Ta4GeAu (space group I-42m) by ML-r2SCAN → intraband plasma frequency 2.91 eV